Properties predicted by machine learning

We ran ML-DFT (r2SCAN) on the (100) surface of ZrSc2Ru (Cmcm) and found that its surface energy is 1.37 J/m².
We ran ML-r2SCAN+rVV10 on the (021) face of K3TaTe4 (Pmn21, No. 31) and found that its surface energy is 0.23 J/m².
We ran ML-DFT-LDA on the (110) surface of Mg3WN4 (Pmn21) and found that its surface energy is 1.39 J/m².
We ran ML-DFT (r2SCAN) on the (122) face of Pt13Zn3 (Amm2, No. 38) and found that its surface energy is 1.65 J/m².
We ran ML-r2SCAN+rVV10 on the (010) surface of Be3NiPo4 (Cm) and found that its surface energy is 0.44 J/m².
When the (021) face of Zn5Si4 (Pnma, No. 62) is calculated with ML-DFT (PBEsol), the surface energy is 0.82 J/m².
When the (0001) face of PtTi14As7Te14 (R-3, No. 148) is calculated with ML-DFT (r2SCAN), the surface energy is 0.18 J/m².
We ran ML-DFT (r2SCAN) on the (010) surface of Li2ZnSiS4 (Pmn21) and found that its surface energy is 0.28 J/m².
When the (100) face of Y10Ga6Ge9Bi2W3 (Cmc21, No. 36) is calculated with ML-DFT (r2SCAN), the surface energy is 0.98 J/m².
We ran ML-DFT (r2SCAN) on the (114) face of ordered Ba0.125Ca0.875GeO3 (I-4m2, No. 119) and found that its surface energy is 1.32 J/m².
When the (010) surface of Ag2HgSnSeS3 (Cm) is calculated with ML-DFT (r2SCAN), the surface energy is 0.35 J/m².
We ran ML-DFT (r2SCAN) on the (11-20) face of K3Bi7O9Se3 (P63, No. 173) and found that its surface energy is 0.29 J/m².
We ran ML-DFT (r2SCAN) on the (131) face of Na3Ca2SbO6 (C2/m, No. 12) and found that its surface energy is 0.76 J/m².
We ran ML-DFT (r2SCAN) on the (011) face of Pt2InSn (Pmmn, No. 59) and found that its surface energy is 1.04 J/m².
We ran ML-r2SCAN+rVV10 on the (102) face of LaNi3As (P4/nmm, No. 129) and found that its surface energy is 1.41 J/m².
We ran ML-DFT (r2SCAN) on the (110) face of Gd7Co3Ag7Ge7Ir (C2221, No. 20) and found that its surface energy is 1.20 J/m².